Estimated by a model fitted to DFT

- tetragonal niobium tetratelluride (110)/orthorhombic La4O4Se3 (110): ML-estimated r²SCAN+rVV10 (remark: this method failed a lab check: work of separation) work of interfacial separation 0.67 J/m^2
- orthorhombic niobium monoboride (111)/cubic carbon (111): ML-estimated r²SCAN+rVV10 (remark: this method failed a lab check: work of separation) work of interfacial separation 5.68 J/m^2
- Pmmn RuB2(001) on P4/nmm TaMoN(001): ML-estimated r²SCAN+rVV10 work of interfacial separation 2.28 J/m^2
- Fm-3m Co(111) on P6222 TaGe2(0001): ML-estimated r²SCAN+rVV10 work of interfacial separation 3.78 J/m^2